Estimates for ideal, clean interfaces

Within ML-estimated r²SCAN+rVV10, Ce(111) bonded to LiGaO2(010) (remark: this method failed a lab check: a work of adhesion's change between two substrates) is found to have a separation work of 2.24 J m⁻².
WC(11-20) [P-6m2] grown on NbTe2(20-1) [C2/m] was studied in ML-estimated r²SCAN+rVV10, where its ideal work of separation (W_sep) equals 1.42 J m⁻².